Surrogate-model predictions for possibly hypothetical materials.

When a neutral O vacancy defect in Ac1 I1 Mg1 O6 [P312, no. 149] is calculated with ML-HSE06 hybrid DFT, the change of the net moment by a vacancy is 0.00 μB.
We ran ML-r2SCAN meta-GGA on a neutral S vacancy defect in Cu1 Nb1 S2 [P6$_{3}$mc, no. 186] and found that its change of the net moment by a vacancy is 0.00 μB.
We ran ML-r2SCAN meta-GGA on a neutral O vacancy defect in Hf2 O3 Ti1 [P$\bar{6}$2m, no. 189] and found that its change of the net moment by a vacancy is 0.01 μB.
We ran ML-r2SCAN meta-GGA on a neutral O vacancy defect in Ga1 O4 Ru1 [P2/c, no. 13] and found that its change of the net moment by a vacancy is 0.05 μB.
We ran ML-r2SCAN meta-GGA on a neutral O vacancy defect in Ba1 O5 Sn2 [Cmce, no. 64] and found that its change of the net moment by a vacancy is 0.00 μB.
When a neutral U vacancy defect in Li1 Rb1 S5 U2 [I4/mcm, no. 140] is calculated with ML-r²SCAN+rVV10, the change of the net moment by a vacancy is -3.13 μB.
We ran ML-r2SCAN meta-GGA on a neutral Zn vacancy defect in Au6 Sr2 Zn3 [R$\bar{3}$c, no. 167] and found that its change of the net moment by a vacancy is 0.00 μB.
We ran ML-r2SCAN meta-GGA on a neutral Mo vacancy in Mo33Ge2Si13 [I422] and found that its change of the net moment by a vacancy is 0.00 μB.
When a neutral Se vacancy in InSbSe3 [Pnma] is calculated with ML-HSE06+D3, the change of the net moment by a vacancy is 0.00 μB.
When a neutral Au vacancy in Hf2AuC [P63/mmc] is calculated with ML-r2SCAN meta-GGA, the change of the net moment by a vacancy is 0.00 μB.
We ran ML-HSE06 hybrid DFT on a neutral O vacancy defect in Dy2 O12 W3 [C2/c, no. 15] (remark: 4f moments left out) and found that its change of the net moment by a vacancy is 0.00 μB.
When a neutral Pd vacancy defect in Cu1 Pd4 Zn8 [Pmm2, no. 25] is calculated with ML-r2SCAN meta-GGA, the change of the net moment by a vacancy is 0.00 μB.
When a neutral O vacancy defect in Ba2 In1 O10 Tl1 V2 [P$\bar{1}$, no. 2] is calculated with ML-r2SCAN meta-GGA, the change of the net moment by a vacancy is 0.00 μB.
We ran ML-r2SCAN meta-GGA on a neutral Cu vacancy defect in Al1 Cu6 Pb2 Sb1 [Fm$\bar{3}$m, no. 225] and found that its change of the net moment by a vacancy is 0.00 μB.
We ran ML-r²SCAN+rVV10 on a neutral Te vacancy defect in Ag1 B1 Cs1 In1 Te4 [I$\bar{4}$, no. 82] and found that its change of the net moment by a vacancy is 0.00 μB.
When a neutral Sb vacancy in OsSbS [P21/c] is calculated with ML-r²SCAN+rVV10, the change of the net moment by a vacancy is 0.98 μB.